Calculated results with some random noise added

monoclinic HfO2, Ba_Hf-Si_Hf complex
functional: approximate HSE06
remark: the host may rearrange around Ba_Hf–Si_Hf(+1); a lower state of Ba_Hf–Si_Hf(+1) may be missing; the host may rearrange around Ba_Hf(+1); a lower state of Ba_Hf(+1) may be missing
energy lowering upon pairing, Ba_Hf(+1) + Si_Hf(0) → Ba_Hf–Si_Hf(+1): 2.08 eV